# Values estimated by a neural network (not first-principles results)

ScTaO4 (Pnc2) | ML-HSE | high-frequency dielectric constant: 4.4
ordered Sr0.8Ca1.2PaInSe6 (Cc) | ML-r²SCAN | high-frequency dielectric constant: 6.9
GeBiB3S8 (R32) | ML-r²SCAN and r²SCAN+rVV10 | high-frequency dielectric constant: 6.6
BaCaSiS4 (C2/c) | ML-HSE | high-frequency dielectric constant: 4.4
NiF5 (Pbcm) | ML-HSE | high-frequency dielectric constant: 3.2
BaSe2O4F2·Rb2O (C2/c) | ML-r²SCAN | ion-clamped dielectric constant (r²SCAN): 2.6
Sr2Bi2CdTi3O12 (Cm) | ML-r²SCAN | high-frequency dielectric constant: 5.5
CaYAgS3 (C2/m) | ML-r²SCAN | high-frequency dielectric constant: 6.3